Approximate values from a learned model for materials that may not exist (not calculations).

We ran ML-r2SCAN on Ca5Sn2P6 (space group Pbam) and found that its polaron effective mass mp* (holes) is 0.59 m₀.
We ran ML-r2SCAN+rVV10 on CuAuSe (space group Pbcm) and found that its conduction-band density-of-states effective mass is 0.59 m₀.
We ran ML-r2SCAN on SiGeMo2W8 (space group P4/nmm) and found that its N(EF) is 0.368 per eV per atom.
When Nd3MnS5(SH)3 (space group P21/m) is calculated with ML-r2SCAN+U, the C12 is 31 GPa.